Estimated by a model fitted to DFT

ML-predicted hybrid DFT (HSE06) run on rhombohedral LaAlO3 (R-3c, No. 167), Al-site Mg next to La-site Ag finished: E_bind (positive = bound) for (Ag_La-Mg_Al)⁻³ formed from Ag_La⁻² + Mg_Al⁻¹ = -0.09 eV
ML-predicted hybrid DFT (HSE06) run on InGaZnO4 (P2/m, No. 10), H interstitial next to Ga-site Be, ordered arrangement of the alloy atoms finished: E_bind (positive = bound) for (Be_Ga-H_i)⁰ formed from Be_Ga⁻¹ + H_i⁺¹ = 0.96 eV
ML-predicted hybrid DFT (HSE06) run on monoclinic HfO2 (P2_1/c, No. 14), vanadium interstitial next to O-site C (remark: shallow levels aren't counted) finished: triple acceptor level (-2/-3) above E_v = 5.39 eV
ML-predicted hybrid DFT (HSE06) run on GaP, P-site Se next to P-site S finished: E_bind (positive = bound) for (S_P-Se_P)⁺² formed from S_P⁺¹ + Se_P⁺¹ = -0.34 eV
ML-estimated DFT (r2SCAN) run on Si, vacancy-mediated Sn diffusion on the Si sublattice, 2- charge state finished: migration barrier = 1.53 eV
ML-predicted hybrid DFT (HSE06) run on cubic Y2O3 (Ia-3), Na on Y's site next to interstitial K finished: E_bind (positive = bound) for neutral pair from neutral constituents = 5.26 eV
ML-predicted hybrid DFT (HSE06) run on β-Si3N4, Si-site Zr next to Si-site Ti finished: E_bind (positive = bound) for neutral pair from neutral constituents = 0.09 eV
ML-DFT (r2SCAN) run on fluorite-type CoSi2, vacancy-mediated Ba diffusion on the Co sublattice finished: migration barrier = 3.12 eV
ML-predicted hybrid DFT (HSE06) run on 4H-SiC, migration of the N interstitial, 2+ charge state finished: migration barrier = 2.35 eV
estimated DFT (r2SCAN) run on TaC (Fm-3m), P migration by the vacancy mechanism, rock-salt, on Ta's site, paired with a vacancy of Ta finished: migration barrier = 4.64 eV
ML-estimated hybrid DFT (HSE06) run on InP, Li interstitial next to In-site Fe finished: E_bind (positive = bound) for Fermi level at the conduction band minimum = 0.49 eV
estimated hybrid DFT (HSE06) run on corundum (Al2O3), O-site Si next to Al-site Ge finished: E_bind (positive = bound) for (Ge_Al-Si_O)⁺⁵ formed from Ge_Al⁺¹ + Si_O⁺⁴ = -0.94 eV